Q: What does ML-r2SCAN give for a neutral Zn vacancy in La2Zn3Ge5 (Ibam) (Zn-rich)?
A: The E_f is 0.21 eV.

Task: estimate the ML-r2SCAN result for Sr2Sc8In18Sn2Ru3 (Cm).
Answer: Drude plasma energy ħΩ_p 2.28 eV

Task: estimate the ML-r²SCAN+rVV10 result for Lu3Sc21S4O28 (P-3).
Answer: heat of formation -3.49 eV/atom

Q: What does ML-r2SCAN give for Pd4BeBr (I4/mmm)?
A: The heat of formation is -0.29 eV/atom.

Q: What does ML-r²SCAN+rVV10 with HSE06 band edges give for a SrSn(010) (Cmcm)/ZnS(10-10) (P6_3mc) [4H polytype] Schottky contact (remark: this method failed a lab check)?
A: The electron Schottky barrier is 0.97 eV.

Task: estimate the ML-HSE06 result for HfW23N48 (C222).
Answer: predicted energy band gap 0.69 eV

Q: What does ML-r²SCAN+rVV10 with HSE06 band edges give for Pt(111) on an Y2Si2O7(110) (thortveitite structure) substrate?
A: The electron Schottky barrier is 3.32 eV.

Q: What does ML-r²SCAN+rVV10 give for amorphous Si69Ba26Zr5 oxide (remark: a learned potential made the glass)?
A: The formation energy relative to the pure elements is -3.14 eV/atom.

Task: estimate the ML-r2SCAN result for CrCuSn4Pt18 (P4/nmm).
Answer: predicted energy band gap 0.00 eV

Task: estimate the ML-BEEF-vdW, on RPBE's structures result for the (110) surface of LaRhAs (I41md).
Answer: OOH adsorption energy (BEEF-vdW) 2.19 eV

Task: estimate the ML-r²SCAN+rVV10 result for amorphous (Ga2O3)0.769(La2O3)0.083(TiO2)0.148 (remark: a learned potential made the glass).
Answer: elastic modulus 109 GPa

Q: What does ML-r²SCAN+rVV10 give for CuCl2 (Pnnm)?
A: The hole eff. mass is 3.13 m0.

Q: What does ML-r²SCAN+rVV10 with HSE06 band edges give for the Zr(0001)/monolayer HfS2 junction (remark: this method failed a lab check)?
A: The electron Schottky barrier is 0.45 eV.

Q: What does ML-r2SCAN give for a (10-11)-oriented surface of Na6Li7CaP23 (R-3m)?
A: The specific surface energy is 0.41 J m-2.

Task: estimate the ML-r²SCAN+U result for a (001)-oriented surface of CuMgO2 (I4_1/amd).
Answer: ionisation energy 4.83 eV

Q: What does ML-r2SCAN give for Ca3La6Ga4Rh4Au6 (Immm)?
A: The heat of formation is -0.82 eV/atom.

Task: estimate the ML-r²SCAN with HSE06 band edges result for Zr5Si3/Ge(001) (remark: this method failed a lab check).
Answer: electron Schottky barrier 0.50 eV

Q: What does ML-r²SCAN+rVV10 with HSE06 band edges give for a Co(0001) (P6_3/mmc)/LaOF(101) (P4/nmm) Schottky contact (remark: this method failed a lab check)?
A: The electron Schottky barrier is 3.03 eV.

Task: estimate the ML-r²SCAN with HSE06's shift result for amorphous Ta97Sc3 oxide (remark: a learned potential made the glass; this method failed a lab check).
Answer: predicted E_g (Tauc) 4.66 eV

Task: estimate the ML-r2SCAN result for the (In_Hf + Hf_In) defect complex in Hf5In4 (P4_12_12) (charge: 0).
Answer: formation energy of a close antisite pair 1.34 eV

Task: estimate the ML-r2SCAN result for SrTlSi4N7 (P6_3mc) (at 300 K).
Answer: κ_L (isotopically pure) 8.3 W m⁻¹ K⁻¹

Q: What does ML-r2SCAN give for a (001)-oriented surface of TaTi2C2 (Cm)?
A: The specific surface energy is 2.64 J m-2.

Task: estimate the ML-r2SCAN result for the (012) surface of ThCoIn4 (Pmma).
Answer: electron work function 4.03 eV

Task: estimate the ML-r2SCAN result for v(B)^{0} in V2BeB5 (Cm) (B-rich).
Answer: E_f 0.63 eV